Calculated results with some random noise added

When a vacancy left by a missing Ti atom and the Nb_Ti substitutional defect on neighbouring sites in anatase TiO2 is calculated with approximate HSE06 (remark: the host may rearrange around Nb_Ti–v_Ti(+2); the host may rearrange around v_Ti(0)), the binding energy associated with Nb_Ti(+1) + v_Ti(0) + h⁺ → Nb_Ti–v_Ti(+2) is 0.51 eV.
We ran approximate HSE06 on the N_O-H_i complex in hexagonal La2O3 (remark: the host may rearrange around N_O–H_i(+6); N_O–H_i(+6) may not be converged; the host may rearrange around N_O(+5); N_O(+5) may not be converged) and found that its reaction energy gain for N_O(+5) + H_i(+1) → N_O–H_i(+6) is -0.12 eV.